Estimates, from a fitted model

# ML-estimated formation enthalpy [eV/atom]; ML-estimated melting point [K]; ML-estimated Young's modulus [GPa]; ML-estimated total thermal conductivity [W/(m K)]; ML-estimated atomic volume [Å³ per atom]
Na3InO3 | -1.7 1302 70 3.69 14.9
GePd2 | -0.55 1357 120 28.2 14.7
Ce2Fe2Rh | -0.36 1112 65 5.1 19.3
Zr5Al3 | -0.47 1894 148 7.8 20
Be5Br2O4 (space group #72) | -2.6 1477 106 6.8 13.0
VZn2HO5 | -1.9 1119 90 2.22 11.3
Sc3Ga5O12 | -2.9 2039 243 8.1 10.7
PN2 | -0.05 1128 307 47.0 9.4
BaGaH5 | -0.32 720 39.1 2.06 13.7
Ga3Pd | -0.41 740 114 29.8 16.7
Al3Sc0.84Zr0.16 | -0.48 1603 161 44.3 17.5
BrSb | -0.40 538 20.5 1.03 33
Sr0.98Ba0.02Al2Si2O8 | -3.4 1913 111 2.54 13.5
HgO4F2 | -0.58 442 24.9 1.17 14.4
SrAs6 (space group Fddd) | -0.34 903 47.3 1.63 26
K2H8N4O13 | -0.79 436 20.4 1.21 11.4
Sr5Ta3.2Nb0.8O15 | -3.3 2026 172 1.49 13.4
Cs3PbF5 | -2.7 901 23.4 0.52 25
VNiGe (space group #62) | -0.38 1484 196 5.3 13.0
Cd2Yb | -0.35 1012 59 30.4 26
NaAgSe | -0.68 1153 44.6 0.78 22
ErPt | -1.2 2210 115 29.9 21
H4Br2O3 | -0.45 270 16.2 1.49 14.1
Mn2Cu2Ir4Pb | -0.12 1525 198 17.2 14.6
Ta4Cl8O9 | -2.0 835 51 2.94 20
Ba2Al2Se5 | -1.7 1383 44.9 0.81 29
Pt3S2 (space group #155) | -0.30 1443 135 22.5 16.8
Tl4C3 | 0.9 774 72 11.4 19.5
GeNi2 | -0.31 1310 135 22.0 11.6
SnTeO4 | -1.5 1182 70 2.69 14.1
Dy2IrCoO6 | -2.5 1745 152 3.11 11.5
Ge0.7In0.3 (space group #227) | 0.05 595 59 15.6 22